Machine-learning estimates, not calculations

{"formula": "rhombohedral lanthanum aluminate", "case": "Na_La–La_O pair", "xc": "surrogate HSE06 hybrid DFT", "binding energy (positive if they attract) (La_O(+5) + Na_La(-2) → La_O–Na_La(+3)) [eV]": 2.73}
{"formula": "C", "sg": "Fd-3m", "case": "interstitial Co next to interstitial H", "xc": "estimated HSE06 hybrid DFT", "binding energy (positive if they attract) (Co_i(+1) + H_i(-1) → Co_i–H_i(0)) [eV]": 2.73}
{"formula": "h-boron nitride", "sg": "P63/mmc", "case": "V_N–Cl_N pair", "xc": "ML-predicted HSE06 hybrid DFT", "remark": "shallow levels aren't counted", "transition level above valence band (+2/+1) [eV]": 1.79}
{"formula": "θ-alumina", "case": "interstitial Fe (Fe_i) diffusion, doubly positive", "xc": "estimated r2SCAN meta-GGA", "migration barrier [eV]": 0.69}